Surrogate-model predictions

estimated HSE06 hybrid DFT run on alpha-Al2O3 in R-3c, rhombohedral, Re_{Al}-Al_{i} complex (remark: shallow levels aren't counted) finished: (+/2+) charge transition level above the VBM = 5.2 eV
estimated HSE06 hybrid DFT run on m-HfO2, F_{O}-Se_{O} complex finished: E_bind for F_{O}• + Se_{O}× → (F_{O}–Se_{O})• (isolated defects minus complex) = 0.3 eV
ML-estimated HSE06 hybrid DFT run on 4H-CSi, Bi_{Si}-H_{i} complex (remark: shallow levels aren't counted) finished: (2-/0) charge transition level above the VBM = 2.97 eV